Approximate values from a learned model for materials that may not exist (not simulated directly).

orthorhombic Li2PbO3 (#36) by ML-r2SCAN → me* 0.45 m0
NiBr2·2H2O (C2/m) by ML-r2SCAN+U+rVV10 → me* 6.3 m0